tetragonal TaCu6Ni8Rh [I4/mmm, no. 139] by ML-DFT (r2SCAN) => imaginary part of the dielectric constant due to interband transitions at 1 eV 58
Zr6RhSi2 [P-62m] by ML-DFT (r2SCAN) => imaginary part of the dielectric constant due to interband transitions at 1 eV 34.4
ZrReP [Pnma] by ML-DFT (r2SCAN) => imaginary part of the dielectric constant due to interband transitions at 1 eV 28.7
triclinic NbInNiRh5 [P-1, no. 2] by ML-DFT (r2SCAN) => imaginary part of the dielectric constant due to interband transitions at 1 eV 63
Ca3Ni7Zn2 [R-3m] by ML-DFT (r2SCAN) => imaginary part of the dielectric constant due to interband transitions at 1 eV 43.8
tetragonal Ag5NiCu4 [P4/mmm, no. 123] by ML-DFT (r2SCAN) => imaginary part of the dielectric constant due to interband transitions at 1 eV 18.7
monoclinic ScReO4 [C2/m, no. 12] by ML-r2SCAN+U => imaginary part of the dielectric constant due to interband transitions at 1 eV 4.22
monoclinic In4GeO2Se [P2/m, no. 10] by ML-DFT (r2SCAN) => imaginary part of the dielectric constant due to interband transitions at 1 eV 10.1
Hf5AlBi2 [I4/mcm] by ML-DFT (r2SCAN) => imaginary part of the dielectric constant due to interband transitions at 1 eV 29.0
Sc4Ir3Mn [R-3m] by ML-DFT (r2SCAN) => imaginary part of the dielectric constant due to interband transitions at 1 eV 46.6
tetragonal Ca9Ta2In3Pd [P4/mmm, no. 123] by ML-DFT (r2SCAN) => imaginary part of the dielectric constant due to interband transitions at 1 eV 33.6
tetragonal ThNiGeN [P4/nmm, no. 129] by ML-DFT (r2SCAN) => imaginary part of the dielectric constant due to interband transitions at 1 eV 10.1